ML estimates for real and hypothetical materials.

When a sulfur substitutional on oxygen in rhombohedral AgNO3 (R3c) is calculated with ML-r2SCAN with HSE06 band edges (remark: further charges may be stable), the transition level above valence band (0/-1) is 2.94 eV.
When trigonal MnCuNaSe2 (P3m1) is calculated with ML-r2SCAN+rVV10, the mean lattice thermal conductivity with one isotope of each element at 300 K by the Boltzmann equation in r2SCAN is 1.26 W/(m K).
When a Hf/3C-SiC(110) Schottky contact is calculated with ML-DFT-r2SCAN, the interface energy is 0.55 J/m².
When Ti2Co3Sc3 (P63/mmc) is calculated with ML-DFT-r2SCAN, the bulk modulus is 104 GPa.
When an interstitial hydrogen atom in tetragonal InAgSe2 (I-42d) (at the defect's most favorable μ limit) is calculated with ML-r2SCAN+rVV10 with HSE06 band edges (remark: further charges may be stable), the formation energy with Fermi level in mid gap is 1.24 eV.
When the (10-12) surface of Ta4GaC3 (P63/mmc) is calculated with ML-DFT-r2SCAN, the work function is 3.77 eV.
We ran ML-r2SCAN+rVV10 with HSE06 band edges on a Ru(0001) contact to 1L-MoSSe (Se side down) (remark: this method failed a lab check) and found that its electron barrier is 0.93 eV.
We ran ML-HSE06 with spin-orbit coupling where it matters, averaged at 300 K, over all directions on orthorhombic Ag2BaPo2 (Pnma) and found that its mean hole mass in HSE06 is 0.33 mₑ.
We ran ML-r2SCAN+rVV10 on rhombohedral Sc5K3Si4S6O35 (R3m) and found that its formation energy is -2.54 eV per atom.
When a tetragonal CuRbOSe(102) slab (P4/nmm) is calculated with ML-r2SCAN+rVV10, the ionization energy is 3.83 eV.
We ran ML-DFT-HSE06 on monoclinic AlBiSr2O5 (Pc) and found that its electronic permittivity is 3.57.
We ran ML-DFT-r2SCAN on hexagonal TiSb (P63/mmc) and found that its phonon-limited resistivity at 300 K is 45.7 μΩ cm.